| compound | symmetry | theory | ideal solar cell efficiency η (thickness L = 0.5 μm, direct absorption) [%] |
|---|---|---|---|
| CsK2Sc3O6 | I-42d | ML-r²SCAN shifted to the HSE06 gap | 0.0 |
| vacancy-ordered double perovskite TiCs2Br6 | - | ML-r²SCAN shifted to the HSE06 gap | 5.8 |
| Mg3Lu2O6 | C2/m | ML-r²SCAN shifted to the HSE06 gap | 0.0 |
| Se14H12F2I2O3 | P-1 | ML-r²SCAN+rVV10 shifted to the HSE06 gap | 13.3 |
| PbIn2Nb2F14 | I4/mmm | ML-r²SCAN shifted to the HSE06 gap | 0.7 |
| RaTlClO6 | R-3 | ML-r²SCAN shifted to the HSE06 gap | 0.4 |
| ThMgCs2Se4 | P2/m | ML-r²SCAN+rVV10 shifted to the HSE06 gap | 3.6 |
| BeZn2CdS4 | I-42m | ML-r²SCAN+rVV10 shifted to the HSE06 gap | 1.4 |
| Cu2GaCa5SbS6O5 | R3m | ML-r²SCAN shifted to the HSE06 gap | 23.2 |
| RbGeN6H18Cl4O8 | R-3 | ML-r²SCAN+rVV10 shifted to the HSE06 gap | 0.1 |
| Ba2YInSe5 | P31m | ML-r²SCAN+rVV10 shifted to the HSE06 gap | 22.5 |
| C5H4O2N2 | P21/m | ML-r²SCAN+rVV10 shifted to the HSE06 gap | 0.1 |